- Mo in Im-3m, dilute Ca solute: ML-r²SCAN solution energy E_sol (elemental solute reference) 2.86 eV
- HfSnO4 in P-1, (111) surface, from the bulk band edges: ML-r²SCAN ionisation energy 7.54 eV
- Ti2Ta4Nb5 in P-1, (001) surface: ML-PBEsol surface energy σ 2.32 J/m^2
- cubic Ni2Si3O6(SO3)2 in P213, temperature: 300: ML-r²SCAN κ_L (avg., isotopically pure, 300 K, r2SCAN-BTE) 1.83 W/(m·K)
- orthorhombic K2Ni3O8 in Cmcm, neutral vacant O site, O-rich: ML-r2SCAN+U formation enthalpy 0.26 eV
- orthorhombic RbUI3Br3 in Amm2: ML-r2SCAN+rVV10 conduction-band effective mass 8.8 m_e
- monoclinic C20H12B2Cl2 in P21/c: ML-r2SCAN+rVV10 formation energy per atom -0.05 eV per atom
- orthorhombic BaMgIn4Hg4Te12 in P21212: ML-r2SCAN+rVV10 shear modulus 12.9 GPa
- rhombohedral La2Zn2In3Ge3(11-20) slab in R-3m: ML-PBEsol surface energy σ 0.74 J/m^2
- tetragonal Y2Mn2O3S2 in I-4m2: ML-HSE06 estimated band-gap energy 3.09 eV
- Mg8Al8SbO8N7 in P1: ML-r²SCAN formation energy per atom -2.05 eV per atom
- tantalum carbide (100) [Fm-3m] deposited on gallium antimonide (110) [F-43m]: ML-r2SCAN+rVV10 with HSE06 band edges (remark: this method failed a lab check) Schottky barrier to the conduction band 0.65 eV